# A fitted model's guesses for known or invented materials

ML-HSE06 + SOC run on In0.25Ga0.75As0.8125P0.1875/InGaP (56.25% In) heterojunction, coherently strained to (001)-oriented GaAs (remark: this method failed a lab check) finished: valence band step from In0.5625Ga0.4375P to In0.25Ga0.75As0.8125P0.1875 = 0.5 eV
ML-r2SCAN+D3 run on amorphous As-Te-Sb-Se (34 at.% Te, 18 at.% Sb and 7 at.% Se, balance As) (remark: a learned potential made the glass) finished: ΔE_form = 0.1 eV atom⁻¹
ML-r2SCAN+rVV10 run on CaPo (P63/mmc), (11-28) surface finished: specific surface energy = 0.6 J/m²
ML-r2SCAN+rVV10 run on LiHgSbTe4 (No. 82) finished: predicted electronic band gap = 0.8 eV
ML-r2SCAN run on a-ZrO2 with a Cd3W metal gate (remark: a learned potential made the glass) finished: work of separation W_sep without relaxation = 0.7 J/m²
an ML model of a dielectric-dependent hybrid + SOC run on β-Al0.25In0.25Ga1.5O3/β-AlGaO3 heterojunction, coherently strained to (010)-oriented β-Al0.75Ga1.25O3 (remark: this method failed a lab check) finished: valence band step from β-AlGaO3 to β-Al0.25In0.25Ga1.5O3 = 0.1 eV
ML-r2SCAN run on Mo3IrZn (Cmmm), neutral Ir vacancy, Ir-rich finished: formation enthalpy = 3.0 eV
ML-r2SCAN+rVV10 run on NiGa2Sb3 (No. 44) finished: formation energy per atom = -0.1 eV atom⁻¹
ML-r2SCAN run on SrGeOS2 (No. 19), T/K = 300 finished: κ_lat without phonon-isotope scattering = 1.2 W/m·K
ML-r2SCAN+U+rVV10 run on Mn2ZrSnO6 (No. 2) finished: formation energy per atom = -2.5 eV atom⁻¹
ML-RPBE run on Mg6GaPd2 (No. 189), (11-21) surface plane finished: hydrogen adsorption energy calculated with the RPBE functional = -0.2 eV
ML-HSE06 run on C4H6N4 (No. 15) finished: predicted electronic band gap = 4.6 eV
ML-PBEsol+U run on BaNi2As2O8 (No. 148) finished: low-frequency dielectric constant = 11
ML-r2SCAN with HSE06's shift run on amorphous Fe54Al39Ge7 oxide (remark: a learned potential made the glass; this method failed a lab check) finished: predicted E_Tauc = 4.1 eV
ML-r2SCAN+U and HSE06 run on MgSi3Ru2CO17 (No. 1) finished: low-frequency dielectric constant = 7
ML-r2SCAN+D3 run on amorphous Ga-Se-S-Ge (41 at.% Se, 12 at.% S and 6 at.% Ge, balance Ga) (remark: a learned potential made the glass) finished: predicted E_gap (excl. tail states) = 2.0 eV
ML-HSE06 with spin-orbit coupling where it matters, over all directions run on Ba3(PO4)2 (R-3m) finished: electron effective mass m* = 1.1 m_0
ML-HSE06 + SOC run on InP/GaAs0.5625P0.4375 on InP(001) (remark: this method failed a lab check) finished: conduction band step from InP to GaAs0.5625P0.4375 = 0.1 eV
ML-r2SCAN+rVV10 run on Cr10H8Br2CdCl2N2 (No. 14) finished: formation energy per atom = -0.4 eV atom⁻¹
ML-HSE06 run on FeGaTeO6 (No. 163), (11-22) surface plane, from the bulk band edges finished: valence band maximum below the vacuum level = 8.8 eV
ML-r2SCAN+rVV10 run on Na5WSbS8 (No. 81), (001) surface plane finished: specific surface energy = 0.3 J/m²
ML-r2SCAN run on Sc3Hf2Y4N3 (P63mc) finished: shear modulus = 50 GPa
ML-r2SCAN+rVV10 run on amorphous Nb42Ta36La22 oxide (remark: a learned potential made the glass) finished: mass density (ρ) = 6.0 g/cm^3
ML-r2SCAN+rVV10 with HSE06 band edges run on GaAl2Sb3 (No. 9), Mg-for-Al substitution, at the defect's most favorable μ limit (remark: further charges may be stable) finished: ΔHf (EF = E_VBM + Eg/2) = 0.2 eV
ML-r2SCAN with HSE06 band edges run on C9H7N7 (Pc), N on C's site, in the growth that favours it most (remark: further charges may be stable) finished: ΔHf (EF = E_VBM + Eg/2) = 1.2 eV
ML-r2SCAN+rVV10 run on Fr2NbOCl5 (I4mm) finished: shear modulus = 9 GPa
ML-r2SCAN run on CoAl on top of AlP(001) finished: areal energy density of the interface = 1.4 J/m²
ML-r2SCAN run on Fe3Ta on amorphous HfO2 (remark: a learned potential made the glass; this method failed a lab check) finished: EWF = 3.9 eV
ML-r2SCAN run on Ti2Ni3Fe (No. 166) finished: incompressibility = 180 GPa
ML-r2SCAN run on CaFe2 (Fd-3m), (100) surface finished: specific surface energy = 1.0 J/m²
ML-r2SCAN+rVV10 run on AgMg(110)/rock salt-structured SrO(110) interface (remark: this method failed a lab check) finished: W_sep = 1.4 J/m²
ML-r2SCAN+rVV10 with HSE06 band edges run on LaH2(110)/LuNbO4(22-1) contact (remark: this method failed a lab check) finished: Schottky barrier Φn = 0.5 eV